Estimates for ideal, clean interfaces

Calculations on the InTaO<sub>4</sub>(010)/LiZnN(110) interface with surrogate r²SCAN+rVV10 yield an ideal work of separation of 1.51 J/m^2. Calculations on the RuAl(100)/AlSb(111)B interface with surrogate r²SCAN+rVV10 (remark: this method failed a lab check: work of separation) yield an ideal work of separation of 4.45 J/m^2. With surrogate r²SCAN+rVV10, we obtain for the Na(100)/Cs(110) interface an ideal work of separation of 0.25 J/m^2. Calculations on Pmmn Ag3Sn(001) on I4/mcm CuAl2(101) with surrogate r²SCAN+rVV10 yield an ideal work of separation of 1.79 J/m^2.